Estimates for ideal, clean interfaces

C2/c YNbO4(010) on I41/a SrWO4(112)
functional: ML-predicted r2SCAN+rVV10
work per unit area to separate the interface into two free surfaces: 1 J m-2

monoclinic BiO2(100) on orthorhombic Ca3Ti2O7(110)
functional: ML-predicted r2SCAN+rVV10
work per unit area to separate the interface into two free surfaces: 0.9 J m-2